Properties predicted by machine learning for materials that may not exist (not simulated directly):

Ta<sub>2</sub>Ru<sub>5</sub>RhB<sub>2</sub> (P4/mbm) by ML-r²SCAN → ω<sub>p</sub> 3.1 eV
Cu3Au(111) on NaCl(110) (rock salt structure) by ML-r2SCAN+rVV10 (remark: this method failed a lab check) → ideal work of separation (W<sub>sep</sub>) 0.5 J/m2
Ga<sub>8</sub>Ni<sub>3</sub>Pd<sub>3</sub> (Im-3m) by ML-r²SCAN → bulk modulus K 135 GPa
glassy Sc<sub>2</sub>O<sub>3</sub>–GeO<sub>2</sub> (75.4 mol% Sc<sub>2</sub>O<sub>3</sub>, 24.6 mol% GeO<sub>2</sub>) by ML-r2SCAN with HSE06's shift (remark: a learned potential made the glass; this method failed a lab check) → predicted Tauc-plot optical bandgap 5.3 eV
Li3In2GaTe6 (I-42d) by ML-r²SCAN → valence-band hole effective mass 0.7 m0
La<sub>9</sub>TlVMo<sub>3</sub>O<sub>22</sub> (I4<sub>1</sub>/amd), at a temperature of 300 K by ML-r²SCAN → monoisotopic lattice thermal conductivity 2.5 W/m·K
ordered Hg<sub>0.25</sub>Mg<sub>0.75</sub>Se (P-4m2), Se-on-Mg antisite by ML-HSE06 (remark: further charges may be stable) → transition level ε(+1/0) measured from the VBM 0.7 eV
Sr<sub>3</sub>U<sub>2</sub>Sn<sub>3</sub>O<sub>13</sub> (P-1), Sr-site Fe by ML-r2SCAN with HSE06 band edges (remark: further charges may be stable) → transition level ε(0/-1) measured from the VBM 2.1 eV
amorphous Hf47Nb37Y16 oxide by ML-r²SCAN (remark: a learned potential made the glass) → zero-frequency dielectric constant 20
Fm-3m NbN(100) on P42/mnm ZnF2(100) by ML-r2SCAN+rVV10 with HSE06 band edges (remark: this method failed a lab check) → electron Schottky barrier 0.6 eV
melt-quenched amorphous Ni<sub>83</sub>Zr<sub>5</sub>P<sub>12</sub> (at.%) by ML-r²SCAN (remark: a learned potential made the glass; the modulus is about 15% above a fully relaxed glass's) → Young's modulus of elasticity 122 GPa
Fm-3m BaF<sub>2</sub> (111)/P-1 CaGe<sub>2</sub>O<sub>5</sub> (100) interface by ML-r2SCAN+rVV10 with HSE06 band edges → ΔE<sub>v</sub> (BaF<sub>2</sub> relative to CaGe<sub>2</sub>O<sub>5</sub>) -1.6 eV
BaZnPF (P4/nmm) by ML-r²SCAN → r2SCAN high-frequency relative permittivity 6.4
Sr<sub>3</sub>Al<sub>3</sub>Ge<sub>2</sub>SbO<sub>14</sub> (P321), Sb-site Pt by ML-HSE06 (remark: further charges may be stable) → transition level ε(0/-1) measured from the VBM 1.5 eV
Rb<sub>2</sub>MnSnS<sub>4</sub>(100) surface (I-4), from the bulk band edges by ML-HSE06 → ionization potential 6.5 eV
glassy La<sub>2</sub>O<sub>3</sub>–ZrO<sub>2</sub> (75.4 mol% La<sub>2</sub>O<sub>3</sub>, 24.6 mol% ZrO<sub>2</sub>) by ML-r2SCAN+rVV10 (remark: a learned potential made the glass) → formation energy -3.7 eV per atom